Estimates for ideal, clean interfaces

Formula & Method & Work of separation [J/m²] \\
\hline
Fm-3m TaN(100) on R-3m PdCoO2(01-15) & ML-predicted r2SCAN+rVV10 & 3 \\
TiRu (100)/1T'-MoTe2 (001) & ML-predicted r2SCAN+rVV10 & 2.12 \\
Au (100)/BaAg5 (0001) & ML-predicted r2SCAN+rVV10 & 2.43 \\
In (110)/RuO2 (100) & ML-predicted r2SCAN+rVV10 & 1.65 \\